tetragonal bismuth diselenide(110) slab (#87), from the bulk band edges
functional: ML-HSE06
ionization energy: 5.2 eV

monoclinic ferrous selenide(11-1) slab (#15), from the bulk band edges
functional: ML-r2SCAN+U
ionization energy: 5.2 eV